ML estimates for known or invented materials.

Q: What does ML-r2SCAN give for the (010) MgNb<sub>2</sub>(PO<sub>4</sub>)<sub>2</sub>(OH)<sub>2</sub> surface in P1, #1?
A: The surface energy is 0.7 J/m2.

Task: estimate the ML-r2SCAN result for non-crystalline germanium-selenium-sulfur (36 at.% Ge, 44 at.% Se and 20 at.% S) (remark: a learned potential made the glass).
Answer: static dielectric constant 9